Machine-learning estimates, not calculations

crystal, case, method, result
monoclinic HfO2, Ca_Hf substitution next to Ni at a Hf site, ML-estimated HSE06, binding energy (Fermi level at the host's own trapped hole's level) 0.48 eV
diamond, nearest-neighbour configuration of Si substituting for C and interstitial Cu, ML-HSE06, charge-neutral pair binding energy 0.18 eV